Estimates from a network trained on simulations for known or invented materials (not calculations).

As2S3 in C2/m, interstitial S, in the growth that favours it most by ML-r2SCAN+rVV10 with HSE06 band edges (remark: further charges may be stable) -> formation energy with Fermi level at valence band top (charge +1) 0.96 eV
HgCd2SeTe2 in Cmc21, Ba on Hg's site, in the growth that favours it most by ML-r2SCAN+rVV10 with HSE06 band edges (remark: further charges may be stable) -> formation energy with Fermi level at valence band top (charge +1) 1.67 eV
LiNd3SbO4 in Cm, oxygen antisite on the antimony site, Δμ at the growth limit of lowest defect ΔH_f by ML-r2SCAN with HSE06 band edges (remark: further charges may be stable) -> formation energy with Fermi level at valence band top (charge +1) 1.41 eV
BaHf(BO3)2 in R-3c, Si on B's site, in the growth that favours it most by ML-r2SCAN with HSE06 band edges (remark: further charges may be stable) -> formation energy with Fermi level at valence band top (charge +1) -1.74 eV
stannite CuZn2GaS4, interstitial hydrogen, Δμ at the growth limit of lowest defect ΔH_f by ML-r2SCAN with HSE06 band edges (remark: further charges may be stable) -> formation energy with Fermi level at valence band top (charge +1) 0.63 eV
AuAlTe2 in Ibam, interstitial hydrogen, Δμ at the growth limit of lowest defect ΔH_f by ML-r2SCAN+rVV10 with HSE06 band edges (remark: further charges may be stable) -> formation energy with Fermi level at valence band top (charge +1) 0.69 eV
K3Al2As3 in P2_1/m, sulfur dopant on an arsenic site, Δμ at the growth limit of lowest defect ΔH_f by ML-r2SCAN+rVV10 with HSE06 band edges (remark: further charges may be stable) -> formation energy with Fermi level at valence band top (charge +1) -0.24 eV
RbTaSc2O6 in Pmn2_1, interstitial oxygen, Δμ at the growth limit of lowest defect ΔH_f by ML-r2SCAN with HSE06 band edges (remark: further charges may be stable) -> formation energy with Fermi level at valence band top (charge +1) 1.02 eV
SrCaSi in Pnma, lithium dopant on a strontium site, Δμ at the growth limit of lowest defect ΔH_f by ML-r2SCAN with HSE06 band edges (remark: further charges may be stable) -> formation energy with Fermi level at valence band top (charge +1) 1.58 eV
Ba3TiS5 in I4/mcm, O on S's site, in the growth that favours it most by ML-r2SCAN+rVV10 with HSE06 band edges (remark: further charges may be stable) -> formation energy with Fermi level at valence band top (charge +1) 0.95 eV
Zn2GeSiN4 in I-4, interstitial hydrogen, Δμ at the growth limit of lowest defect ΔH_f by ML-r2SCAN with HSE06 band edges (remark: further charges may be stable) -> formation energy with Fermi level at valence band top (charge +1) -0.48 eV
TiO(SeO3) in P2_12_12_1, aluminum dopant on a titanium site, Δμ at the growth limit of lowest defect ΔH_f by ML-r2SCAN with HSE06 band edges (remark: further charges may be stable) -> formation energy with Fermi level at valence band top (charge +1) 0.78 eV
NaCuZrS3 in Cmcm, vacancy on the copper sublattice, Δμ at the growth limit of lowest defect ΔH_f by ML-r2SCAN with HSE06 band edges (remark: further charges may be stable) -> formation energy with Fermi level at valence band top (charge +1) 1.18 eV
CaIn2O4 in Fd-3m, Sn on In's site, in the growth that favours it most by ML-r2SCAN with HSE06 band edges (remark: further charges may be stable) -> formation energy with Fermi level at valence band top (charge +1) -2.79 eV
Ga3Se4 in Amm2, arsenic dopant on a selenium site, Δμ at the growth limit of lowest defect ΔH_f by ML-r2SCAN with HSE06 band edges (remark: further charges may be stable) -> formation energy with Fermi level at valence band top (charge +1) 0.92 eV
chalcopyrite-type zinc tin antimonide, vanadium dopant on a tin site, Δμ at the growth limit of lowest defect ΔH_f by ML-r2SCAN+rVV10 with HSE06 band edges (remark: further charges may be stable) -> formation energy with Fermi level at valence band top (charge +1) 1.91 eV
CdBeS2 in Pna2_1, chlorine dopant on a sulfur site, Δμ at the growth limit of lowest defect ΔH_f by ML-r2SCAN with HSE06 band edges (remark: further charges may be stable) -> formation energy with Fermi level at valence band top (charge +1) -1.35 eV
K2CdO2 in Pbcn, Cl on O's site, in the growth that favours it most by ML-r2SCAN with HSE06 band edges (remark: further charges may be stable) -> formation energy with Fermi level at valence band top (charge +1) -0.34 eV
wurtzite-stannite Cu2MgSiS4, phosphorus dopant on a silicon site, Δμ at the growth limit of lowest defect ΔH_f by ML-r2SCAN with HSE06 band edges (remark: further charges may be stable) -> formation energy with Fermi level at valence band top (charge +1) 0.31 eV
LaIn3Bi4Te9S3 in P-1, fluorine dopant on a tellurium site, Δμ at the growth limit of lowest defect ΔH_f by ML-r2SCAN+rVV10 with HSE06 band edges (remark: further charges may be stable) -> formation energy with Fermi level at valence band top (charge +1) 0.12 eV
Cd2BeSe3 in Cmc2_1, interstitial beryllium, Δμ at the growth limit of lowest defect ΔH_f by ML-r2SCAN+rVV10 with HSE06 band edges (remark: further charges may be stable) -> formation energy with Fermi level at valence band top (charge +1) 1.41 eV
nickel aluminate (NiAl2O4) in P2_1, interstitial hydrogen, Δμ at the growth limit of lowest defect ΔH_f by ML-r2SCAN with HSE06 band edges (remark: further charges may be stable) -> formation energy with Fermi level at valence band top (charge +1) -0.85 eV
SiRuO4 in I4_1md, dysprosium dopant on a ruthenium site, Δμ at the growth limit of lowest defect ΔH_f by ML-r2SCAN with HSE06 band edges (remark: further charges may be stable) -> formation energy with Fermi level at valence band top (charge +1) 3.63 eV
HgCd2Te3 in Cmc2_1, lithium dopant on a cadmium site, Δμ at the growth limit of lowest defect ΔH_f by ML-r2SCAN+rVV10 with HSE06 band edges (remark: further charges may be stable) -> formation energy with Fermi level at valence band top (charge +1) 1.19 eV
Mg2TeSe in I-42d, bromine dopant on a selenium site, Δμ at the growth limit of lowest defect ΔH_f by ML-r2SCAN+rVV10 with HSE06 band edges (remark: further charges may be stable) -> formation energy with Fermi level at valence band top (charge +1) -1.67 eV
MgZnO2 in Pmc21, F on O's site, in the growth that favours it most by ML-r2SCAN with HSE06 band edges (remark: further charges may be stable) -> formation energy with Fermi level at valence band top (charge +1) -2.23 eV
InP in P63mc, Sn on In's site, in the growth that favours it most by ML-r2SCAN+rVV10 with HSE06 band edges (remark: further charges may be stable) -> formation energy with Fermi level at valence band top (charge +1) -0.72 eV
yttrium molybdate (Y2Mo3O12) in Pba2, nitrogen dopant on an oxygen site, Δμ at the growth limit of lowest defect ΔH_f by ML-r2SCAN with HSE06 band edges (remark: further charges may be stable) -> formation energy with Fermi level at valence band top (charge +1) 2.21 eV
HgGa2O4 in Fd-3m, W on O's site, in the growth that favours it most by ML-r2SCAN with HSE06 band edges (remark: further charges may be stable) -> formation energy with Fermi level at valence band top (charge +1) 4.42 eV
Mg2SbSe3 in C2/m, phosphorus dopant on a selenium site, Δμ at the growth limit of lowest defect ΔH_f by ML-r2SCAN+rVV10 with HSE06 band edges (remark: further charges may be stable) -> formation energy with Fermi level at valence band top (charge +1) 1.39 eV
Hf2ON2 in I4/mmm, C on N's site, in the growth that favours it most by ML-r2SCAN with HSE06 band edges (remark: further charges may be stable) -> formation energy with Fermi level at valence band top (charge +1) 2.31 eV
Sr5ZnO6 in C2/m, lanthanum dopant on a strontium site, Δμ at the growth limit of lowest defect ΔH_f by ML-r2SCAN with HSE06 band edges (remark: further charges may be stable) -> formation energy with Fermi level at valence band top (charge +1) -2.92 eV